# Approximate values from a learned model for materials that may not exist

tetragonal Al8 Pd4 Y1 (I4/mmm, tetragonal) by ML-r²SCAN → ε_2 at 633 nm 18.2